formula & space group & method & surface energy per unit area [J/m^2] \\
\hline
(100) Pt2TaSi surface & Fm-3m, #225 & ML-DFT (r2SCAN) & 0.93 \\
(211) Ti2IrAu surface & P4/mmm, #123 & ML-DFT (r2SCAN) & 1.89 \\